Values estimated by a neural network for real and hypothetical materials (not simulated directly):

[ML-r2SCAN] SbNiSi (space group Pnma): elastic tensor component C12 = 81 GPa
[ML-r2SCAN] Y3Hf4Al13Ga2 (space group Pmm2, No. 25): elastic tensor component C12 = 62 GPa
[ML-r2SCAN] SrAg6Ga4 (space group P-6, No. 174): elastic tensor component C12 = 60 GPa
[ML-r2SCAN+rVV10] C26H22Li3N8O10 (space group P-1, No. 2): elastic tensor component C12 = 15 GPa
[ML-r2SCAN] Ta3Pd2Al3 (space group Immm, No. 71): elastic tensor component C12 = 161 GPa
[ML-r2SCAN+rVV10] Ra2SbI (space group R-3m, No. 166): elastic tensor component C12 = 13 GPa
[ML-r2SCAN] Sr5Ru2O10 (space group P6_3/mmc, No. 194): elastic tensor component C12 = 70 GPa
[ML-r2SCAN] SrPdNb2Ge (space group Cmcm, No. 63): elastic tensor component C12 = 76 GPa